According to ML-r2SCAN, Cs3PbSb3 (space group Cm, no. 8) has a shear modulus μ of 5.5 GPa.